Estimates, from a fitted model

# ML-estimated Young's modulus [GPa]; ML-estimated formation enthalpy [eV atom⁻¹]
Sc3AlN0.84O0.16: 215 -1.26
Ni0.39Cu0.61: 165 0.00
Ho4Si3S12: 71 -1.64
As0.75Sb0.25: 70 -0.03
lithium cobalt vanadate (LiCoVO4): 125 -2.16
AlVW2C2: 321 -0.31
Yb1.69Sc0.31Si2O7: 191 -3.50
HfZrWC2.88Ru0.12: 425 -0.74
Al2Sm2CaO7: 260 -3.65
OsTi6SiSb4: 164 -0.67
Mn2SnN: 134 -0.33